ML estimates for materials that may not exist (not simulated directly).

Within ML-r2SCAN+U+rVV10, Zn3CrNi9S14 (space group P-1) (remark: without LO-TO splitting) is found to have a highest phonon wavenumber at q = 0 (without LO–TO splitting) of 378 cm-1.
Within ML-r2SCAN, Sb2ZrTiO (space group P4/mmm) is found to have a ΔHf of -1.30 eV atom⁻¹.
Within ML-r2SCAN+rVV10 with HSE06 band edges, a NdSb(100) contact to RbSmO2(0001) (remark: this method failed a lab check; 4f levels left out) is found to have an electron injection barrier of 4.27 eV.
Within ML-r2SCAN, the neutral Pt vacancy in HfTi5Pt18W9N3 (space group P3m1) (Pt-rich conditions) is found to have an E_form of 1.32 eV.